Machine-learning estimates, not calculations

Calculations on a P6_3/mmc Ru(0001)/P4/nmm ZrS(001) stack with ML-predicted r2SCAN+rVV10 yield a work of separation W_sep of 2.4 J m⁻². With ML-predicted r2SCAN+rVV10, we obtain for an Im-3m W(110)/Pnma GdScO3(100) stack (remark: this method failed a lab check: work of separation) a work of separation W_sep of 2.41 J m⁻². Calculations on Ga(010) on SrVO3(110) (cubic perovskite structure) with ML-predicted r2SCAN+rVV10 (remark: this method has passed no lab check, and failed one on pairs that react) yield a work of separation W_sep of 0.99 J m⁻². With ML-predicted r2SCAN+rVV10, we obtain for a Cmc2_1 Cs2Se3(010)/Pm-3m SrTiO3(100) stack a work of separation W_sep of 0.56 J m⁻². With ML-predicted r2SCAN+rVV10, we obtain for Fm-3m TbTe(100) on Pm-3m RbCaF3(110) (remark: this method failed a lab check: work of separation) a work of separation W_sep of 0.65 J m⁻². Calculations on a Pa-3 CuS2(100)/Pa-3 PtP2(100) stack with ML-predicted r2SCAN+rVV10 (remark: this method failed a lab check: work of separation) yield a work of separation W_sep of 1.25 J m⁻². With ML-predicted r2SCAN+rVV10, we obtain for a P4/mmm CuAu(110)/P4_2/nmc HfO2(101) stack (remark: this method failed a lab check: work of separation) a work of separation W_sep of 1.01 J m⁻². Calculations on a P4/mmm Ba2Nb5O9(001)/Pm-3m LaPd3(111) stack with ML-predicted r2SCAN+rVV10 yield a work of separation W_sep of 1.49 J m⁻².